Estimated by a model fitted to DFT

Formula; Method; Remark; Ideal work of separation [J m-2]
Pnna BiNbO4(010) on Fd-3m ZnCr2O4(111); estimated r²SCAN+rVV10; -; 1.25
I41md NbAs(101) on P-3m1 ZrSe2(0001); estimated r²SCAN+rVV10; this method failed a lab check: work of separation; 0.62
cubic Sc3InN(110)/hexagonal TaB2(10-11); estimated r²SCAN+rVV10; -; 2.58
I4/mcm Cr5B3(101) on I4/mcm CuAl2(110); estimated r²SCAN+rVV10; -; 3.96
cubic MgPd(100)/chalcopyrite AgInTe2(001); estimated r²SCAN+rVV10; this method failed a lab check: work of separation; 1.89
Pm-3n W(110) on Ibam V6Si5(010); estimated r²SCAN+rVV10; -; 5.8
rhombohedral PtTe(0001)/orthorhombic Ba3P4(010); estimated r²SCAN+rVV10; this method failed a lab check: work of separation; 0.65
hexagonal C(0001)/orthorhombic Zr2Se(010); estimated r²SCAN+rVV10; -; 0.88
P42/mnm TaO2(100) on P-3m1 BaMg2Bi2(0001); estimated r²SCAN+rVV10; this method failed a lab check: work of separation; 0.84
cubic KCl(100)/cubic Ca3SnO(100); estimated r²SCAN+rVV10; -; 0.4
Ba(110)/TaN-terminated TaN(0001) (ε-TaN type) interface; estimated r²SCAN+rVV10; this method has passed no lab check, and failed one on pairs that react; 2.62
cubic Ti2C(110)/tetragonal Hf3Si2(110); estimated r²SCAN+rVV10; -; 4.4
hexagonal CuScO2(11-20)/tetragonal ZnGeAs2(100); estimated r²SCAN+rVV10; -; 0.82
cubic ScPt3(100)/cubic FeNi3(100); estimated r²SCAN+rVV10; -; 4.33
hexagonal Hf(10-10)/tetragonal CuGaTe2(103); estimated r²SCAN+rVV10; this method failed a lab check: work of separation; 2.44
P21/c ZnAs2(100) on Fm-3m LiF(100); estimated r²SCAN+rVV10; -; 0.19
cubic TaIr3(100)/cubic Cu3VS4(100); estimated r²SCAN+rVV10; this method failed a lab check: work of separation; 2.08
D8m W5Si3(110)/cubic Ir(111); estimated r²SCAN+rVV10; -; 5.52
Sr(111)/N-terminated TaN(10−12) (tungsten carbide type) interface; estimated r²SCAN+rVV10; this method has passed no lab check, and failed one on pairs that react; 2.14
I4/mmm Ca4As2O(101) on I4/mmm K2UO4(001); estimated r²SCAN+rVV10; -; 0.74
cubic TmAu(100)/hexagonal close-packed Os(0001); estimated r²SCAN+rVV10; -; 4.04
tetragonal CoSn2(101)/hexagonal LiPd(10-10); estimated r²SCAN+rVV10; -; 2.44
Pm-3m NbIr3(110) on I-42d CuGaSe2(110); estimated r²SCAN+rVV10; this method failed a lab check: work of separation; 2.83
RuAl(110)/Ga2O3(0001) (corundum type) interface; estimated r²SCAN+rVV10; this method failed a lab check: a work of adhesion's change between two substrates; 1.57